Neural-network predictions for real and hypothetical materials (not first-principles results):

Q: What does ML-r2SCAN with HSE06's shift give for amorphous Sb87Ti13 oxynitride with 35% N (remark: a learned potential made the glass; this method failed a lab check)?
A: The predicted band gap energy by the Tauc method is 2.69 eV.

Q: What does an ML model of a dielectric-dependent hybrid + SOC give for the β-Al1.25In0.25Ga0.5O3/β-Al0.5In0.25Ga1.25O3 heterojunction on a (010) β-Al0.5Ga1.5O3 substrate (remark: this method failed a lab check)?
A: The conduction band offset ΔEc (positive if lower in β-Al1.25In0.25Ga0.5O3) is -0.54 eV.

Q: What does ML-r2SCAN+rVV10 with HSE06 band edges give for the face-centered cubic gold(111)/α-GaGeTe(0001) contact (remark: this method failed a lab check)?
A: The electron Schottky barrier is 0.40 eV.

Task: estimate the ML-DFT-r2SCAN result for Y2NiOs3Si4 [C222].
Answer: K0 172 GPa

Q: What does ML-DFT-r2SCAN give for the CdAl/a-Al2O3 interface, with 2 interfacial O atoms per nm² (remark: a learned potential made the glass)?
A: The rigid work of separation is 2.06 J/m^2.

Q: What does ML-DFT-r2SCAN give for La3CoGa3 [C2/m]?
A: The Drude plasma frequency is 1.71 eV.

Task: estimate the ML-DFT-r2SCAN result for Fe6Mg2Sc2TaY [R-3m].
Answer: K0 91 GPa

Q: What does ML-DFT-r2SCAN give for amorphous Si44Al31Fe25 oxide (remark: a learned potential made the glass)?
A: The εs is 6.51.

Task: estimate the ML-DFT-r2SCAN result for Ru alloyed with Tl (T = 550 K).
Answer: grain boundary segregation free energy -0.97 eV

Q: What does ML-r2SCAN+rVV10 give for Ag15Te32Se53 glass (remark: a learned potential made the glass)?
A: The modulus of elasticity in tension is 23.5 GPa.

Q: What does ML-DFT-r2SCAN give for the a-SiO2/a-HfO2 interface with Mo–Lu oxide interlayer (cation ratio 75:25) (remark: a learned potential made the glass; this method failed a lab check; the HfO2 is largely crystalline)?
A: The threshold voltage shift is -0.166 V.

Q: What does ML-r2SCAN+rVV10 give for the (010) face of C10H7BF2 [P21/c]?
A: The surface energy σ is 0.11 J/m^2.

Task: estimate the ML-DFT-r2SCAN result for ZrGe2 on ZnSe(001).
Answer: interface energy -0.24 J/m^2

Task: estimate the ML-DFT-r2SCAN result for Nb6Ta2Zr [P63/m].
Answer: E_f 0.06 eV/atom

Task: estimate the ML-r2SCAN with HSE06 band edges result for trivanadium silicide on top of 4H-SiC(0001) (remark: this method failed a lab check).
Answer: electron Schottky barrier 0.93 eV

Q: What does ML-DFT-r2SCAN give for Si0.83La0.17O1.489N0.284 glass (remark: a learned potential made the glass)?
A: The predicted band gap including tail states is 3.63 eV.

Task: estimate the ML model of the study of adsorption in HSE06 (starting from r2SCAN's structures) result for the (210) face of titanium diphosphide (TiP2) [Pnma].
Answer: adsorption energy E_ads of OH calculated with the HSE06 hybrid functional -0.67 eV

Task: estimate the ML-DFT-r2SCAN result for TbCoSi [P4/nmm].
Answer: electrical resistivity at 300 K 34.1 μΩ-cm

Task: estimate the ML-DFT-r2SCAN result for C16H16 [P-4n2] (remark: without LO-TO splitting).
Answer: highest-frequency Γ mode without LO–TO splitting 3460 cm-1

Task: estimate the ML-HSE06 + SOC result for AlAs0.5625Sb0.4375/In0.5625Ga0.4375As0.9375Sb0.0625 on InP(001) (remark: this method failed a lab check).
Answer: conduction band offset ΔEc (positive if lower in AlAs0.5625Sb0.4375) -0.88 eV

Q: What does ML-DFT-r2SCAN give for the crystalline Sr3AlN4/a-ZrO2 interface (remark: a learned potential made the glass; this method failed a lab check)?
A: The eWF is 3.65 eV.

Q: What does ML-r2SCAN+rVV10 give for rhenium(0001) on top of zinc fluoride (100) (remark: this method failed a lab check)?
A: The work of separation is 0.98 J/m^2.

Task: estimate the ML-PBEsol+U result for barium zinc oxide (BaZnO2) [Cmcm].
Answer: static dielectric constant ε0 17.8

Task: estimate the ML model of a learned potential result for amorphous Si80Ta14Mg6 oxide.
Answer: mass density 2.93 g cm⁻³